# A fitted model's guesses for real and hypothetical materials (not first-principles results)

- LaPtZnAu2 in Imm2: ML-r²SCAN stiffness matrix element C13 99 GPa